Properties predicted by machine learning for known or invented materials (not first-principles results).

formula & symmetry & theory & mean electron mass [electron masses] \\
\hline
La$_2$ONCl & #12 & ML-r2SCAN meta-GGA & 1.5 \\
BaHfWN$_4$ & #4 & ML-r2SCAN+rVV10 & 1.4 \\
caesium tetrachlorogallate (CsGaCl$_4$) & #62 & ML-r2SCAN meta-GGA & 0.6 \\
Tl$_2$MnCl$_5$ & #8 & ML-r2SCAN+U+rVV10 & 2.7 \\
SbPO$_5$ & #15 & ML-r2SCAN meta-GGA & 0.5 \\
CaSb$_3$F$_{15}$ & #19 & ML-r2SCAN meta-GGA & 2.1 \\
AlIn$_2$Ga$_2$RhO$_6$ & #71 & ML-r2SCAN meta-GGA & 0.3 \\
PbMoO4 & P2/c & ML-r2SCAN meta-GGA & 2.0 \\
Th$_2$(N$_3$)H & #127 & ML-r2SCAN+rVV10 & 0.6 \\
AgZrO(PO$_4$) & #15 & ML-r2SCAN meta-GGA & 0.7 \\
Ca$_5$V$_3$O$_{13}$ & #159 & ML-r2SCAN+U & 16 \\
erbium orthoniobate (ErNbO4) & Pmna & ML-r2SCAN meta-GGA & 2.2 \\
ZnSb4(NF3)6S7 & P-1 & ML-r2SCAN+rVV10 & 10 \\
BaEu3Si2O8 & I41/a & ML-r2SCAN meta-GGA & 0.6 \\
TaAl$_2$MoO$_7$ & #65 & ML-r2SCAN meta-GGA & 1.7 \\
Y$_2$ScTcO$_8$ & #62 & ML-r2SCAN meta-GGA & 2.6 \\